Values estimated by a neural network (not first-principles results).

When Mo₉O₂₆Cl₂ (space group R3̄c) is calculated with ML-HSE06, the estimated band-gap energy is 2.62 eV.

We ran ML-r2SCAN on the interface between crystalline OsAlC₂ and amorphous Al₂O₃ (remark: a learned potential made the glass; this method failed a lab check) and found that its eWF is 4.11 eV.

When SnCrO4 (space group I41md) is calculated with ML-HSE06, the estimated band-gap energy is 1.31 eV.

When amorphous As oxynitride with 89% N is calculated with ML-r²SCAN+rVV10 (remark: a learned potential made the glass), the material density is 4.38 g cm⁻³.